Zr₇Co₂U₃ in Cmmm
functional: ML-r²SCAN
predicted band gap: 0.00 eV

Ti₃Lu/Al₂O₃
functional: ML-r²SCAN
remark: a learned potential made the glass
unrelaxed work of adhesion: 4.05 J m-2

amorphous Sb21Ge6S45Te28
functional: ML-r²SCAN with HSE06's shift
remark: a learned potential made the glass; this method failed a lab check
predicted optical band gap Eg from the Tauc plot: 1.03 eV

ThRb₂I₂Cl₄ in I4/mmm
functional: ML-r²SCAN+rVV10
hole effective mass: 1.80 m_0